tetragonal Tm-Mg-Sn compound TmMgSn in I4/mmm, tetragonal; ML-r2SCAN; absorptive part of the interband relative permittivity at 1 eV 23